compound	symmetry	method	remark	result
amorphous 74TiO2-15MgO-11ZrO2 (mol%)	-	ML-r²SCAN+rVV10	a learned potential made the glass	formation energy -3.32 eV/atom
Hf1 Se6 V3	P$\bar{1}$	ML-DFT-r2SCAN	-	modulus of rigidity (G) 39.1 GPa
Zr$_5$Pb$_3$/InAlP$_2$(001) interface	-	ML-r²SCAN with HSE06 band edges	this method failed a lab check	n-type barrier height 0.96 eV
interface of InAsP (56.25% P) with gallium antimonide on a (110) GaSb substrate	-	ML-HSE06 + spin-orbit coupling	this method failed a lab check	ΔE$_c$ (GaSb relative to InAs$_{0.4375}$P$_{0.5625}$) 0.78 eV
Cl2 Ni1 O8	R$\bar{3}$	ML-r²SCAN+U	-	formation enthalpy -0.27 eV/atom
Ca3 Cu2 S7	P2$_1$/m	ML-DFT-r2SCAN	without LO-TO splitting	highest phonon wavenumber at q = 0 (without LO–TO splitting) 469 cm⁻¹
O7 Si2 Ti2(110) slab	C2/m	an ML model of the study of adsorption in HSE06 (starting from r²SCAN's structures)	-	HSE06-calculated chlorine adsorption energy ΔE_Cl -1.18 eV
melt-quenched amorphous Sr$_{0.65}$Si$_{0.35}$O$_{1.35}$	-	ML-r²SCAN+rVV10	a learned potential made the glass	formation energy -3.23 eV/atom